Calculated results with some random noise added

## wurtzite AlN (P63mc), O on N's site next to Y on Al's site
approximate HSE results
transition level above valence band (+1/-1): 5.28 eV

## gallium(III) nitride, (P_{N}–Mn_{Ga}) defect complex
approximate HSE results
transition level above valence band (+2/+1): 0.62 eV

## Si2N2O (Cmc21), O on N's site next to a vacancy of N
approximate HSE results
transition level below conduction band (-1/-2): 1.08 eV

## molybdenum, Ru–vacancy pair moving on the Mo sublattice
approximate r²SCAN results
migration barrier (in all three dimensions): 1.56 eV

## α-Al2O3 (R-3c), N on O's site next to a vacancy of O
approximate HSE results
transition level above valence band (+4/+3): 0.51 eV

## silicon, (Te_{Si}–Al_{Si}) defect complex
approximate HSE results
binding energy (positive if they attract) (between neutral defects): 1.39 eV

## wurtzite beryllia, interstitial Br diffusion, 1- charge state
approximate r²SCAN results
migration barrier (in all three dimensions): 2.79 eV

## ordered Hf0.5Zr0.5O2 (Pc), (V_{Zr}–V_{O}) defect complex, an ordered alloy
approximate HSE results
remark: the host may rearrange around v_O–v_Zr(0); v_Zr can rearrange into a lower defect
binding energy (positive if they attract) (v_O(+2) + v_Zr(-2) → v_O–v_Zr(0)): 2.28 eV

## hexagonal boron nitride, (H_{i}–O_{N}) defect complex
approximate HSE results
transition level above valence band (+1/0): 0.44 eV

## bixbyite indium sesquioxide (Ia-3), (Ga_{In}–F_{O}) defect complex
approximate HSE results
binding energy (positive if they attract) (between neutral defects): -0.32 eV

## gallium(III) arsenide, (V_{Ga}–Be_{Ga}) defect complex
approximate HSE results
remark: Be_Ga–v_Ga(0) can rearrange into a lower defect; the host may rearrange around Be_Ga–v_Ga(0); Be_Ga–v_Ga can rearrange into a lower defect
transition level above valence band (0/-1): 0.18 eV

## ferroelectric orthorhombic hafnium dioxide, (Si_{Hf}–La_{Hf}) defect complex
approximate HSE results
binding energy (positive if they attract) (La_Hf(-1) + Si_Hf(+1) → La_Hf–Si_Hf(0)): 1.12 eV

## bulk 2H-tungsten disulphide, interstitial Na diffusion, 1+ charge state
approximate r²SCAN results
remark: r2SCAN's barrier changed by -0.16 eV from the smaller supercell to the larger, so it may not be converged in the cell's size
migration barrier (within the (0 0 1) plane): 1.23 eV

## monoclinic zirconium oxide (P2_1/c), (Y_{Zr}–C_{O}) defect complex
approximate HSE results
binding energy (positive if they attract) (C_O(-2) + Y_Zr(-1) → C_O–Y_Zr(-3)): -1.03 eV

## rhombohedral lithium tantalate, interstitial Mn diffusion, 2+ charge state, unpaired electrons: 5
approximate r²SCAN results
migration barrier (in all three dimensions): 2.29 eV

## alpha-quartz silicon dioxide (P3_221), (Mg_{Si}–As_{Si}) defect complex
approximate HSE results
remark: the host may rearrange around As_Si–Mg_Si(+2); the host may rearrange around Mg_Si(+1); a lower state of Mg_Si(+1) may be missing
binding energy (positive if they attract) (As_Si(+1) + Mg_Si(+1) → As_Si–Mg_Si(+2)): 0.3 eV

## ordered zinc-blende In0.5Ga0.5As, interstitial Ni diffusion, neutral charge state
approximate HSE results
migration barrier (in all three dimensions): 0.37 eV

## 4H-silicon carbide, (Si_{C}–Si_{C}) defect complex
approximate HSE results
binding energy (positive if they attract) (between neutral defects): -0.35 eV

## cuprite (dicopper oxide), (H_{i}–V_{O}) defect complex
approximate HSE results
remark: the atom fills the vacancy
binding energy (positive if they attract) (v_O(0) + H_i(+1) → v_O–H_i(+1)): 1.22 eV

## tetragonal strontium titanium oxide, interstitial Cu diffusion, 2+ charge state, unpaired electrons: 1
approximate HSE results
migration barrier (in all three dimensions): 2.16 eV

## monoclinic gallia, (Ti_{Ga}–Si_{Ga}) defect complex
approximate HSE results
binding energy (positive if they attract) (Fermi level at the conduction band's bottom): 0.23 eV

## rhombohedral perovskite lanthanum aluminum oxide, (V_{O}–Hf_{Al}) defect complex
approximate HSE results
binding energy (positive if they attract) (Fermi level at the valence band's top): -1.35 eV

## indium(III) phosphide, (P_{In}–P_{In}) defect complex
approximate HSE results
binding energy (positive if they attract) (P_In(+1) + P_In(+1) → P_In–P_In(+2)): 1.17 eV

## IGZO (P2/m), (N_{O}–Li_{Zn}) defect complex, an ordered alloy
approximate HSE results
remark: the host may rearrange around Li_Zn–N_O(+6); Li_Zn–N_O(+6) may not be converged; Li_Zn–N_O(+4) has rearranged away from the named sites; Li_Zn–N_O(+4) may not be converged
transition level above valence band (+6/+4): 0.15 eV